Machine-learning estimates, not calculations

## HfO2 (Pca21), Lu migration by the interstitial mechanism, polar orthorhombic, charge +1
ML-predicted DFT-r2SCAN results
migration barrier: 2.23 eV

## zinc-blende AlAs (F-43m), ruthenium hopping between interstitial positions, singly positive
estimated DFT-HSE06 results
migration barrier: 1 eV